README: all listed values are machine-learned estimates of what the stated method would give and should not be cited as calculations or measurements. Some random noise has been added.

The estimated HSE06 prediction for the neutral complex binding energy of the P_Zr substitutional defect adjacent to an extra Ag atom between lattice sites in ZrSiO4 (I41/amd) is 3.49 eV.
Q: What is the estimated HSE06 pairwise binding energy for a defect pair in bixbyite In2O3 with As on the O sublattice next to an extra Ti atom between lattice sites (remark: all defects neutral)? A: 2.1 eV.
The estimated HSE06 functional places the neutral-state binding energy for a pair of adjacent defects in ZnO (P63mc) comprising the Nb_Zn substitutional defect and a single C interstitial at 2.6 eV.
If you need the pair binding energy (energy of the isolated neutral defects minus that of the neutral pair) for a vacancy left by a missing Hf atom in polar orthorhombic HfO2 after capturing a single B interstitial, estimated HSE06 gives 9.5 eV.
[estimated HSE06] The pair stabilization energy (energy saved by combining two neutral defects into a neutral complex) for Mg occupying one Hf site adjacent to an interstitial Ag atom in Hf0.5Zr0.5O2 in hafnia's polar orthorhombic form, with Hf and Zr in alternate (001) planes is 5.80 eV.
For the pair binding energy of the Ga-on-Sn substitution in the first coordination shell of an extra Pd atom between lattice sites in SnO (remark: all defects neutral), estimated HSE06 yields 1.69 eV.
Estimated HSE06 | Cr at an interstitial site in the first coordination shell of a single C interstitial in β-Si3N4 | neutral complex binding energy | about 5.3 eV
